Estimated by a model fitted to DFT

gallium(010) on a litharge-structured tin monoxide (001) substrate | ML-estimated r2SCAN+rVV10 (remark: this method failed a lab check: a work of adhesion's change between two substrates) | work of separation W_sep: 0.4 J/m²
cubic TmMg(100)/monoclinic Y2MoO6(010) interface | ML-estimated r2SCAN+rVV10 (remark: this method failed a lab check: work of separation) | work of separation W_sep: 3.36 J/m²
hexagonal Zr5Si3(10-10)/rhombohedral calcium stannate (10-14) interface | ML-estimated r2SCAN+rVV10 (remark: this method failed a lab check: work of separation) | work of separation W_sep: 3.27 J/m²
I4/mmm NbGa3(101) on P63/mmc Ho(0001) | ML-estimated r2SCAN+rVV10 | work of separation W_sep: 3.2 J/m²
Fm-3m Co2MnGa(111) on Pm-3n Mo3Ga(100) | ML-estimated r2SCAN+rVV10 | work of separation W_sep: 5.07 J/m²
tetragonal Mo3B2(201)/hexagonal zirconium(0001) interface | ML-estimated r2SCAN+rVV10 | work of separation W_sep: 4.67 J/m²
rhombohedral neodymium aluminate (01-12)/tetragonal CZTS(001) interface | ML-estimated r2SCAN+rVV10 | work of separation W_sep: 1.6 J/m²
hexagonal hafnium diboride (10-11)/tetragonal indium(110) interface | ML-estimated r2SCAN+rVV10 | work of separation W_sep: 1.84 J/m²
rhombohedral Ge4As2Te7(0001)/orthorhombic Ag2BaSnS4(010) interface | ML-estimated r2SCAN+rVV10 | work of separation W_sep: 0.28 J/m²
cubic potassium sulfide (111)/orthorhombic Na2PtO2(011) interface | ML-estimated r2SCAN+rVV10 | work of separation W_sep: 0.5 J/m²
cubic SrHg(100)/cubic aluminum(111) interface | ML-estimated r2SCAN+rVV10 | work of separation W_sep: 1.47 J/m²
rhombohedral PtTe(0001)/trigonal ditantalum nitride (0001) interface | ML-estimated r2SCAN+rVV10 | work of separation W_sep: 2.41 J/m²
tetragonal niobium arsenide (101)/orthorhombic indium(I) iodide (001) interface | ML-estimated r2SCAN+rVV10 (remark: this method failed a lab check: work of separation) | work of separation W_sep: 1.03 J/m²
tetragonal Hf3Ge2(110)/tetragonal TiGa3(112) interface | ML-estimated r2SCAN+rVV10 | work of separation W_sep: 3.15 J/m²
tetragonal CoGa3(111)/hexagonal Y5Ge3(0001) interface | ML-estimated r2SCAN+rVV10 | work of separation W_sep: 2.66 J/m²
cubic boron arsenide (111)B/cubic barium telluride (100) interface | ML-estimated r2SCAN+rVV10 | work of separation W_sep: 0.56 J/m²